{"compound": "NaTaTe2", "space_group": "R3m", "method": "ML-HSE06", "estimated band gap [eV]": 0.9}
{"compound": "monoclinic AuBr₅K", "space_group": "C2/c, #15", "method": "ML-HSE06", "estimated band gap [eV]": 0.6}
{"compound": "orthorhombic CaMg₇O₈", "space_group": "Fmmm, #69", "method": "ML-HSE06", "estimated band gap [eV]": 6.0}
{"compound": "orthorhombic ordered Cs₂Hg₀.₅Cd₀.₅Sn", "space_group": "Pmma, #51", "method": "ML-HSE06", "estimated band gap [eV]": 0.7}
{"compound": "cubic CrLiNa₄O₆", "space_group": "Pa3̄, #205", "method": "ML-HSE06", "estimated band gap [eV]": 2.3}
{"compound": "monoclinic NaBiS₂ (sodium bismuth sulfide)", "space_group": "C2/m, #12", "method": "ML-HSE06", "estimated band gap [eV]": 1.7}
{"compound": "monoclinic O₉Sb₂Sr₄", "space_group": "C2/c, #15", "method": "ML-GW (G₀W₀@r2SCAN)", "estimated band gap [eV]": 4.9}
{"compound": "monoclinic Ga₂S₄Te", "space_group": "P2₁, #4", "method": "ML-HSE06", "estimated band gap [eV]": 2.5}
{"compound": "hexagonal F₂GeI₂Tl₂", "space_group": "P6₃mc, #186", "method": "ML-HSE06", "estimated band gap [eV]": 2.5}
{"compound": "hexagonal LiF (lithium fluoride)", "space_group": "P6₃mc, #186", "method": "ML-HSE06", "estimated band gap [eV]": 10.1}
{"compound": "tetragonal Be₄KP₃", "space_group": "P4/mmm, #123", "method": "ML-HSE06", "estimated band gap [eV]": 1.4}
{"compound": "Ca2As3P", "space_group": "C2", "method": "ML-HSE06", "estimated band gap [eV]": 0.9}
{"compound": "triclinic Tl₃NiH₃C₄S₆", "space_group": "P1̄, #2", "method": "ML-HSE06", "estimated band gap [eV]": 2.1}
{"compound": "Sr4SnSe5", "space_group": "I4", "method": "ML-HSE06", "estimated band gap [eV]": 2.4}
{"compound": "triclinic BaO₄₀Pd₇Se₁₆", "space_group": "P1̄, #2", "method": "ML-HSE06+D3", "estimated band gap [eV]": 3.0}
{"compound": "trigonal LaLu₂N₃", "space_group": "P3̄m1, #164", "method": "ML-HSE06", "estimated band gap [eV]": 0.7}
{"compound": "BeGa2SnN4", "space_group": "Pc", "method": "ML-GW (G₀W₀@HSE06)", "estimated band gap [eV]": 3.4}
{"compound": "SrLaBSe2S2", "space_group": "Cccm", "method": "ML-HSE06", "estimated band gap [eV]": 2.3}
{"compound": "TlIn2GaAs2P2", "space_group": "P-1", "method": "ML-HSE06+D3", "estimated band gap [eV]": 0.6}
{"compound": "tetragonal O₃₂ReTi₇Zr₈", "space_group": "I4̄2m, #121", "method": "ML-HSE06", "estimated band gap [eV]": 2.3}
{"compound": "rhombohedral Al₂Be₃S₆", "space_group": "R3, #146", "method": "ML-evGW0", "estimated band gap [eV]": 5.1}
{"compound": "BaSnAs2O8", "space_group": "C2/m", "method": "ML-HSE06", "estimated band gap [eV]": 4.8}
{"compound": "orthorhombic BrLaO₇Pb₆", "space_group": "Cmcm, #63", "method": "ML-HSE06", "estimated band gap [eV]": 2.8}
{"compound": "tetragonal Ag₆Ga₆Rh₂Te", "space_group": "P4/mmm, #123", "method": "ML-HSE06", "estimated band gap [eV]": 0.0}
{"compound": "tetragonal AsHgNaS₄", "space_group": "I4̄, #82", "method": "ML-DD-r2SCANH with spin-orbit coupling", "estimated band gap [eV]": 3.2}
{"compound": "Tl2CuSnCl6", "space_group": "P-3m1", "method": "ML-HSE06", "estimated band gap [eV]": 1.3}
{"compound": "orthorhombic CuIrNi₂PdZr₂", "space_group": "Cmmm, #65", "method": "ML-HSE06", "estimated band gap [eV]": 0.0}
{"compound": "tetragonal As₄BiFe₂", "space_group": "P4̄n2, #118", "method": "ML-HSE06", "estimated band gap [eV]": 0.0}
{"compound": "Ta2MoRe", "space_group": "P1", "method": "ML-HSE06", "estimated band gap [eV]": 0.0}
{"compound": "RbKPdF6", "space_group": "P3m1", "method": "ML-HSE06", "estimated band gap [eV]": 4.5}
{"compound": "monoclinic BaIn₂P₄Sr₂", "space_group": "C2/m, #12", "method": "ML-HSE06", "estimated band gap [eV]": 1.0}
{"compound": "HgSiSb2", "space_group": "I-42d", "method": "ML-HSEsol", "estimated band gap [eV]": 0.2}